ML-r2SCAN gives hafnium lanthanum zirconium oxide glass (La/(Hf+La+Zr) = 0.26, Zr/(Hf+La+Zr) = 0.17) (remark: a learned potential made the glass) a static dielectric constant of 22. an ML model of a dielectric-dependent hybrid+SOC gives the SrTiO₃–La₀.₅Bi₀.₅ScO₃ heterointerface, strained to SrTiO₃ (001) (remark: this method failed a lab check) an electron barrier from the first layer into the second of 0.9 eV.